Formula & Space group & Theory & Shear modulus μ [GPa] \\
\hline
Tc5Si3 & No. 123 & ML-r2SCAN meta-GGA & 131 \\
Hf3TeAs2S5 & No. 109 & ML-r²SCAN+rVV10 & 40 \\